Within ML-RPBE, HgAg<sub>2</sub>Sr<sub>18</sub>N<sub>3</sub>(100) (P2/m, no. 10) is found to have an oxygen adsorption energy calculated with the RPBE functional of -2.53 eV.
the In<sub>0.8125</sub>Ga<sub>0.1875</sub>As/Zn<sub>0.25</sub>Cd<sub>0.3125</sub>Mg<sub>0.4375</sub>S<sub>0.75</sub>Se<sub>0.25</sub> heterojunction grown on In<sub>0.75</sub>Al<sub>0.25</sub>As(001) was studied in ML-HSE06+SOC (remark: this method failed a lab check), where its conduction band offset (second layer relative to the first layer) equals 0.82 eV.
Within ML-r²SCAN, Al<sub>7</sub>Si<sub>4</sub>O<sub>16</sub> (P2<sub>1</sub>/c, no. 14) is found to have an estimated electronic band gap of 3.04 eV.
Within ML-r²SCAN, AgO<sub>2</sub> (C2/m, no. 12) (remark: without LO-TO splitting) is found to have an ω<sub>max</sub>(Γ) of 1083 cm⁻¹.
Within ML-HSE06+SOC, In0.8125Al0.1875As0.625P0.375/In0.75Al0.1875Ga0.0625As0.6875Sb0.3125 on GaSb(001) (remark: this method failed a lab check) is found to have a conduction band offset (second layer relative to the first layer) of -0.05 eV.
Within ML-r²SCAN, ZnAg2V2O7 (I4/mmm) is found to have an electron effective mass of 2.8 mₑ.
B<sub>9</sub>Co<sub>83</sub>Fe<sub>8</sub> metallic glass was studied in ML-r²SCAN (remark: a learned potential made the glass; the modulus is about 15% above a fully relaxed glass's), where its modulus of elasticity in tension equals 159 GPa.
InAlAs<sub>2</sub> (110) covered by Rh<sub>3</sub>Se<sub>8</sub> was studied in ML-r²SCAN, where its interfacial energy equals 0.46 J m⁻².
MgCs<sub>2</sub>I<sub>2</sub>Br<sub>2</sub> (P2/m, no. 10) was studied in ML-r²SCAN, where its estimated electronic band gap equals 4.19 eV.
the BaTiO<sub>3</sub>/PbTi<sub>0.75</sub>Ge<sub>0.25</sub>O<sub>3</sub> heterojunction grown on Ba<sub>0.5</sub>Ca<sub>0.5</sub>HfO<sub>3</sub>(001) was studied in an ML model of a dielectric-dependent hybrid+SOC (remark: this method failed a lab check), where its valence band offset (first layer relative to the second layer) equals -0.61 eV.
Within ML-r2SCAN+rVV10, AlBe<sub>2</sub>CuTe<sub>4</sub> (I-42m, no. 121) is found to have an effective mass of a hole (m*<sub>h</sub>) of 0.49 mₑ.
Within ML-r2SCAN, quasi-harmonic to first order, Au<sub>12</sub>Rh<sub>18</sub>Al<sub>6</sub>Mg<sub>2</sub>La (Immm, no. 71) is found to have a direction-averaged linear expansion coefficient α<sub>L</sub>(300 K) computed with the r2SCAN functional of 10.9 10⁻⁶/K.
Within ML-HSE06 with spin-orbit coupling where it matters, averaged at 300 K, Mg<sub>2</sub>Rb<sub>2</sub>S<sub>3</sub> (C2/m, no. 12) is found to have an average effective mass of holes with the HSE06 hybrid functional of 1.79 mₑ.
Mo<sub>2</sub>Li<sub>2</sub>Se<sub>3</sub> (P-1, no. 2) was studied in ML-HSE, where its estimated electronic band gap equals 1.84 eV.
Within ML-r²SCAN, Ti<sub>4</sub>Y<sub>8</sub>S<sub>3</sub>(010) (C2/m, no. 12) is found to have a surface energy σ of 1.03 J m⁻².
a-As<sub>26</sub>Ge<sub>18</sub>Se<sub>56</sub> was studied in ML-r2SCAN+rVV10 (remark: a learned potential made the glass), where its modulus of elasticity in tension equals 16.4 GPa.
In<sub>3</sub>ZnHo<sub>2</sub> (P3m1, no. 156) was studied in ML-r²SCAN, where its G-modulus equals 44.6 GPa.
S migration by the vacancy mechanism in Mn5S4 (I4/m) (path: the easiest) was studied in ML-r2SCAN on a learned potential's paths, where its migration energy ΔE<sub>m</sub> equals 1.31 eV.
Bi<sub>3</sub>GaO<sub>6</sub> (P6<sub>3</sub>/m, no. 176) was studied in ML-HSE, where its estimated electronic band gap equals 3.45 eV.
K<sub>2</sub>Cd(SeCN)<sub>4</sub>·2H<sub>2</sub>O (C2/c, no. 15) was studied in ML-HSE, where its high-frequency dielectric constant equals 3.03.
The (110) surface of Y6P3TeS2 (C2/m) was studied in ML-r²SCAN, where its surface energy σ equals 1.13 J m⁻².
TiRbPSe<sub>4</sub> (P2<sub>1</sub>, no. 4) was studied in ML-r2SCAN+U, where its effective mass of a hole (m*<sub>h</sub>) equals 2.50 mₑ.
Within ML-r2SCAN+rVV10, C<sub>6</sub>H<sub>8</sub>Na<sub>2</sub>O<sub>11</sub>S<sub>2</sub> (P-1, no. 2) is found to have an estimated electronic band gap of 3.27 eV.
Al(001) on Mo-ended Mo3Si(001) (A15 structure) was studied in ML-r2SCAN+rVV10 (remark: this method failed a lab check), where its work of separation equals 3.40 J m⁻².